# Estimates from a network trained on simulations (not first-principles results)

- FeNi3(100) contact on Cu2ZnSnS4(100): ML-r2SCAN+rVV10 with HSE06 band edges (remark: this method failed a lab check) ΦBn 0.65 eV
- Pd4S(001) contact on CaIn2P2(10-12), coincidence cell 4: ML-r2SCAN+rVV10 with HSE06 band edges (remark: this method failed a lab check) ΦBn 1.07 eV
- Sb(0001) contact on YPtSb(110): ML-r2SCAN+rVV10 with HSE06 band edges (remark: this method failed a lab check) ΦBn 0.67 eV
- TiW(100) [bcc (100)] contact on tetragonal GeO2(100): ML-r2SCAN+rVV10 with HSE06 band edges (remark: this method failed a lab check) ΦBn -0.08 eV